Properties predicted by machine learning (not simulated directly):

Within ML-r²SCAN with spin–orbit coupling, AgPdAuO₄ (Imma) is found to have a magnitude of the conduction-band spin splitting of 0.0 meV. distrontium silicide (Fm3̄m) was studied in ML-r²SCAN with spin–orbit coupling, where its magnitude of the conduction-band spin splitting equals 0.0 meV. C₁₆H₁₆BrF₃O₂ (P2₁) was studied in ML-r²SCAN with spin–orbit coupling, where its magnitude of the conduction-band spin splitting equals 0.0 meV. La₆Ga₁₁NbO₂₈ (C2) was studied in ML-r²SCAN with spin–orbit coupling, where its magnitude of the conduction-band spin splitting equals 0.5 meV. Within ML-r²SCAN with spin–orbit coupling, Cs₈Sb₂Te (Immm) is found to have a magnitude of the conduction-band spin splitting of 0.0 meV. FrSb(SO4)2 (R-3) was studied in ML-r²SCAN with spin–orbit coupling, where its magnitude of the conduction-band spin splitting equals 0.0 meV. Within ML-r²SCAN with spin–orbit coupling, RbAgRuCl₆ (P1) is found to have a magnitude of the conduction-band spin splitting of 3.1 meV. Rb₂Sb(SO₄)F₃ (P2₁2₁2₁) was studied in ML-r²SCAN with spin–orbit coupling, where its magnitude of the conduction-band spin splitting equals 12.8 meV.